These calculated values have been blurred a little, so none is exact.

Within the approximate r2SCAN (Ansatz, unrelaxed) approximation, the segregation energy ΔE_seg vs. bulk for B for Si in plane 4 (site 1, with 4 Si as neighbours) at a contact of amorphous Ti0.50Si0.50 on Si, sample 1 takes the value -0.68 eV.
The approximate r2SCAN (VASP, relaxed) segregation energy ΔE_seg vs. bulk for Ga for Si in plane 5 (site 1, with 4 Si as neighbours) at a contact of amorphous Ti0.50Si0.50 on Si, sample 3 is about -0.71 eV.
What does approximate r2SCAN (VASP, relaxed) give for the segregation energy ΔE_seg vs. bulk of Sb for Si in plane 2 (site 4, with 2 Ni and 3 Si as neighbours) at a contact of amorphous Ni0.50Si0.50 on Si, sample 1? about -0.4 eV.
The approximate HSE06 (VASP, unrelaxed, k points: 2, spin orbit: False) result for the segregation energy ΔE_seg vs. bulk of B_i in the a-Hf0.50Si0.50 layer of a contact to Si (site 2, coordination 3 Hf + 5 Si, sample 3) is about -0.91 eV.
The approximate HSE06 (VASP, unrelaxed) functional places the segregation energy ΔE_seg vs. bulk for a substitutional gallium impurity at the a-Ti0.33(Si,Ge)0.67-on-Si0.5Ge0.5 contact (sample 4, atomic plane 3, Si site 2, first shell of 1 Ge and 3 Si) at about -0.59 eV.
The value we adopt for the approximate HSE06 + spin-orbit coupling segregation energy ΔE_seg vs. bulk of S_Si at the a-Ti0.50Si0.50/Si contact (plane 3, site 2, 4 Si neighbours, sample 21) is about -1.9 eV.
What does approximate HSE06 (VASP, unrelaxed, k points: 2) give for the segregation energy ΔE_seg vs. bulk of Ga for Si in plane 2 (site 2, with 4 Si as neighbours) at a contact of amorphous Ti0.33Si0.67 on Si, sample 4? about -0.6 eV.
The value we adopt for the approximate r2SCAN (VASP, relaxed, k points: 4) segregation energy ΔE_seg vs. bulk of B substituting for Ge in plane 1 at the interface of amorphous Ti0.33(Si,Ge)0.67 on Si0.5Ge0.5 (site 3, with 1 Ti, 2 Ge and 1 Si neighbors, sample 2) is about 0.84 eV.
Property: segregation energy ΔE_seg vs. bulk; system: Ga substituting for Ge in plane 3 at the interface of amorphous Ti0.33(Si,Ge)0.67 on Si0.5Ge0.5 (site 4, with 1 Ti, 1 Ge and 3 Si neighbors, sample 4); approximate HSE06 + spin-orbit coupling value: about -0.68 eV.
Property: segregation energy ΔE_seg vs. bulk; system: a substitutional tin impurity at the a-Ti0.33(Si,Ge)0.67-on-Si0.5Ge0.5 contact (sample 4, atomic plane 3, Si site 2, first shell of 1 Ge and 3 Si); approximate r2SCAN (VASP, relaxed, k points: 4, spin orbit: False) value: -0.2 eV.
Entry for Si-site As at the junction of amorphous Ti0.62Si0.38 with Si (sample no. 2, layer 2, site no. 4, local environment: 1 Ti, 4 Si): approximate r2SCAN (VASP, relaxed) segregation energy ΔE_seg vs. bulk = about -0.4 eV.
